Estimates, from a fitted model

For each compound: ML-estimated band-gap energy [eV]; ML-estimated Debye temperature [kelvin]; ML-estimated enthalpy of formation [eV atom⁻¹]
Y4ClI3O4 | 4.8 235 -3.14
CaLiB9O15 | 7.1 636 -2.78
BaZr0.83Bi0.001O3.169 | 4.5 519 -3.52
KInOs2O6 | 0.30 347 -1.40
Ga1.88Fe0.12O3 | 4.1 557 -2.20
KAl0.2Te1.8O6 | 1.9 369 -1.46
Bi2FeO6 | 1.1 357 -1.19
Li1.5Cs0.5O2 | 3.2 372 -1.56